Learned estimates of DFT results for materials that may not exist (not first-principles results).

Calculations on the C6H11N3O3 (10-2) surface [P2_1, no. 4] with ML-r2SCAN meta-GGA yield an ionisation energy of 5.8 eV. With ML-r2SCAN+rVV10, we obtain for the BeAl2SnP4 (100) surface [I-4, no. 82] an ionisation energy of 5.4 eV.